Surrogate-model predictions

ML-HSE06 run on HfO2 (Pca21), nearest-neighbor pair of a Fe_Hf substitution and F at an O site finished: fixed-charge binding energy (q = -1) = 0.78 eV